Approximate values: calculated results with some random noise added.

In the approximate HSE06 description of the phosphorus–vacancy complex (P_Si–V_Ge) in zinc-blende SiGe (F-43m, No. 216, ordered alloy) (remark: P_Si–v_Ge(0) can rearrange into a lower defect; P_Si(+1) can rearrange into a lower defect; v_Ge(0) can rearrange into a lower defect), the binding energy (positive if they attract) (Fermi level at the valence band's top) is about 0.96 eV.
The approximate r2SCAN functional places the migration barrier (within the (0 0 1) plane) for H migration by the interstitial mechanism in LaAlO3 (R-3c, rhombohedral, charge -1) at about 0.9 eV.
For hexagonal Ta2AlC (0001) on a tetragonal Si3Ge (112) [diamond structure (110)] substrate (remark: this method failed a lab check: work of separation), the work of separation expected from approximate r²SCAN+rVV10 is about 4.52 J/m².
Q: What is the approximate HSE06 transition level above valence band (+1/0) for aluminum substituting for silicon in zircon (ZrSiO4)? A: 0.30 eV.
The approximate HSE06 + SOC value of the hole barrier from the first layer into the second for an InxGa1−xAs (x = 0.5)/InxAl1−xAs (x = 0.5) heterostructure, (110) orientation, at the in-plane lattice constant of InP is 0.2 eV.
Approximate HSE06 | the carbon–strontium complex (C_O–Sr_Zr) in m-zirconium oxide | binding energy (positive if they attract) (C_O(+2) + Sr_Zr(-2) → C_O–Sr_Zr(0)) | 1.5 eV
Next is trigonal GaPO4 (0001) on a rhombohedral NaBiO3 (0001) substrate, where approximate r²SCAN+rVV10 puts the work of separation at about 1.1 J/m².
The short answer is that the approximate dielectric-dependent hybrid + SOC electron barrier from the first layer into the second for a LaAlxY1−xO3 (x = 0.25)/LaScxIn1−xO3 (x = 0.25) heterostructure, (001) orientation, at the in-plane lattice constant of LaSc0.25In0.75O3 (remark: this method failed a lab check: barrier for electrons) is -1.0 eV.
The segregation energy from the bulk obtained with approximate HSE06 + SOC for S for Si in plane 3 (site 1, with 4 Si as neighbours) at a contact of amorphous Ti0.50Si0.50 on Si, wide sample 7 is -2.00 eV.
